Estimates only: a machine-learned model predicted what each named method would give, and no value below is a calculation or measurement. Some random noise has been added.

Entry for the dopant-decorated vacancy InMg2V in diamond-cubic Ge: ML-predicted HSE06 total association energy (energy released when the vacancy and all dopants come together, all species neutral) = 3.4 eV.
For the Eb (neutral defects, energy cost of separating the pair) of a Re-for-Ge substitution adjacent to a Hf-for-Si substitution in zinc blende GeSi (F-43m, #216, atomically ordered alloy), ML-predicted HSE06 yields 1.5 eV.
Modelling the Ir(111)/TiN(110) (rock salt structure) boundary decorated with 1.1e15 C atoms per square centimetre (remark: not checked against measurements) with ML-predicted r²SCAN, one finds that the work of adhesion (energy per area to part the interface into relaxed surfaces, leaving the impurity where the energy is lower) is 3.4 J m⁻².
The segregation energy for an interstitial S atom located at the SiGe(001)/Sr5Si3 boundary (remark: an idealized interface), according to ML-predicted r²SCAN, is -6.1 eV.
For the interfacial work of separation (both surfaces relaxed, impurity retained by the one that binds it more strongly) for an interface holding N at a dose of 1.1e15 cm^-2 between Sb(0001) and B-ended ScB2(11-21) (aluminium diboride structure) (remark: not checked against measurements), the ML-predicted r²SCAN value is 0.1 J m⁻².
If you need the segregation energy (dopant energy at the best interface site minus that inside the semiconductor) for one Ni atom in an interstitial position at an interface site in the TiO2/Si(001) stack (remark: an idealized interface; a learned potential made the glass), ML-predicted r²SCAN gives about -0.4 eV.
Checked the ML-predicted HSE06 complex binding energy (> 0 is attractive) for neutral defects for the complex formed by Na at an interstitial site and a substitutional Nb dopant (Na_i–Nb_C) in cubic diamond (carbon) and got 1.9 eV.
ML-predicted r²SCAN puts the dopant segregation energy (best interface site relative to the semiconductor interior, negative if the interface is preferred) for Be on a host lattice site in the interfacial region of Mo3Ge/Si(110) (remark: an idealized interface) at -1.5 eV.
For interstitial Mo at the buried interface of EuSi2-covered Si(110) (remark: an idealized interface), the interface segregation energy at the ML-predicted r²SCAN level of theory is -3.0 eV.
